crystal  space group  case  theory  remark  result
ErAl3C3  P63/mmc  -  ML-DFT-HSE06  -  clamped-ion dielectric permittivity ε(∞) 9.3
Ba16Sr2Zn3Sn7  R-3m  -  ML-DFT-r2SCAN  -  plasma frequency 0.97 eV
Mg4Se3S  Cmmm  Mg vacancy, in the growth that favours it most  ML-r2SCAN+rVV10 with HSE06 band edges  further charges may be stable  defect formation enthalpy with the Fermi energy at midgap 0.35 eV
CuAl/Si(110) interface  -  -  ML-DFT-r2SCAN  -  specific interfacial energy 1.17 J/m2
RbCu2Br2F  Cmcm  -  ML-r2SCAN+rVV10  -  hole effective mass mh* 4.6 m_e
Ta2CSb2  P-3m1  -  ML-r2SCAN+rVV10  -  E_f -0.35 eV per atom
amorphous HfSiO4 with a Mg3Hf metal gate  -  -  ML-DFT-r2SCAN  a learned potential made the glass  unrelaxed work of separation 1.41 J/m2
NiSi2(110)/single-layer SnSe junction  -  -  ML-r2SCAN+rVV10  -  unrelaxed work of separation W_sep 0.68 J/m2
ThN(100) on Rh(100)  -  -  ML-r2SCAN+rVV10  this method failed a lab check  interface separation energy 4.00 J/m2
Ta3VS6  P6322  -  ML-DFT-r2SCAN  -  G 80 GPa
ZrCo3In2  Pmmm  -  ML-DFT-r2SCAN  -  G 65 GPa
La3GaTe6  Pnnm  -  ML-r2SCAN+rVV10, averaged at 300 K  -  ⟨mh*⟩ 0.53 m_e